Estimates for ideal, clean interfaces

- P63/mmc RhTe(10-10) on Pm-3m FeRh(100): estimated r2SCAN+rVV10 work of separation 2.65 J/m²
- GdSb (100) on top of MgF2 (110): estimated r2SCAN+rVV10 (remark: this method failed a lab check: work of separation) work of separation 0.91 J/m²
- Fe2B (001) on top of NiSi3P4 (100): estimated r2SCAN+rVV10 (remark: this method failed a lab check: work of separation) work of separation 3.2 J/m²
- Fm-3m ZrO2(111) on P-3m1 CaZn2As2(0001): estimated r2SCAN+rVV10 work of separation 0.57 J/m²
- Fm-3m Pb(111) on P63/mmc La(0001): estimated r2SCAN+rVV10 work of separation 1.74 J/m²
- Ra (110) on top of CaBr2 (010): estimated r2SCAN+rVV10 (remark: this method failed a lab check: work of separation) work of separation 0.26 J/m²
- C2/m MgV2O6(001) on P42/mcm AgTaF6(110): estimated r2SCAN+rVV10 work of separation 0.55 J/m²
- Ru(0001) on Ti2N(111) (anti-rutile structure): estimated r2SCAN+rVV10 (remark: this method has passed no lab check, and failed one on pairs that react) work of separation 4.02 J/m²